Estimates for ideal, clean interfaces

According to ML-r2SCAN+rVV10, the interface between RuAl (110) and MgB-terminated MgB2 (10−14) (aluminium diboride type) (remark: this method has passed no lab check, and failed one on pairs that react) has a work of separation W_sep of 3.1 J/m2.
According to ML-r2SCAN+rVV10, Sr3As4 (110) grown on monoclinic Ga2O3 (100) has a work of separation W_sep of 0.7 J/m2.
According to ML-r2SCAN+rVV10, WC (10-11) grown on ScRh3 (110) has a work of separation W_sep of 5 J/m2.
According to ML-r2SCAN+rVV10, Pd (100) grown on Ta2AlC (0001) has a work of separation W_sep of 5.9 J/m2.
At the ML-r2SCAN+rVV10 level, Ni (111) grown on InAs (100) (remark: this method failed a lab check: work of separation) shows a work of separation W_sep of 2.2 J/m2.
At the ML-r2SCAN+rVV10 level, Ru2Si (001) grown on WC (10-10) shows a work of separation W_sep of 4.4 J/m2.
According to ML-r2SCAN+rVV10, Fd-3m YPt2(110) on I4/mmm NbPd3(112) has a work of separation W_sep of 3.4 J/m2.
At the ML-r2SCAN+rVV10 level, the interface between TiAl (101) and BaO (110) (rock salt type) (remark: this method failed a lab check: a work of adhesion's change between two substrates) shows a work of separation W_sep of 1.5 J/m2.
According to ML-r2SCAN+rVV10, TiCoSb (110) grown on SrBiO3 (10-1) has a work of separation W_sep of 3.5 J/m2.
According to ML-r2SCAN+rVV10, IrGe (001) grown on MgTe (11-20) (remark: this method failed a lab check: work of separation) has a work of separation W_sep of 1 J/m2.
According to ML-r2SCAN+rVV10, KPrTe2 (0001) grown on SmSI (0001) has a work of separation W_sep of 0.4 J/m2.
According to ML-r2SCAN+rVV10, KCl (110) grown on TiO2 (110) (P42/mnm) has a work of separation W_sep of 0.6 J/m2.
According to ML-r2SCAN+rVV10, Cs2PtCl6 (100) grown on ScAlCO (01-12) has a work of separation W_sep of 0.3 J/m2.
According to ML-r2SCAN+rVV10, Pt(001) on Y2Si2O7(111) (thortveitite structure) (remark: this method failed a lab check: a work of adhesion's change between two substrates) has a work of separation W_sep of 1 J/m2.
According to ML-r2SCAN+rVV10, Ge (110) grown on RbNdSe2 (10-11) has a work of separation W_sep of 0.7 J/m2.
According to ML-r2SCAN+rVV10, NaYS2 (0001) grown on AgAuF4 (112) has a work of separation W_sep of 0.7 J/m2.
According to ML-r2SCAN+rVV10, ZrB2 (10-11) grown on InS (010) (remark: this method failed a lab check: work of separation) has a work of separation W_sep of 2.3 J/m2.
At the ML-r2SCAN+rVV10 level, Ni (111) grown on HgIn (11-20) shows a work of separation W_sep of 2.5 J/m2.
According to ML-r2SCAN+rVV10, TiSi (110) grown on Pt2B (0001) has a work of separation W_sep of 3.5 J/m2.
At the ML-r2SCAN+rVV10 level, Pd16S7 (110) grown on VTc (110) shows a work of separation W_sep of 3.8 J/m2.
At the ML-r2SCAN+rVV10 level, Pm-3m HoRh(111) on P4/nmm LaOCl(001) (remark: this method failed a lab check: work of separation) shows a work of separation W_sep of 0.8 J/m2.
According to ML-r2SCAN+rVV10, NdSb (100) grown on LaBO3 (101) (remark: this method failed a lab check: work of separation) has a work of separation W_sep of 0.7 J/m2.
At the ML-r2SCAN+rVV10 level, TiSi2 (010) (Cmcm) grown on Si3Ge (112) [diamond structure (110)] (remark: this method failed a lab check: work of separation) shows a work of separation W_sep of 2.6 J/m2.
According to ML-r2SCAN+rVV10, P21/m HfS3(001) on R-3c IrF3(01-12) has a work of separation W_sep of 0.6 J/m2.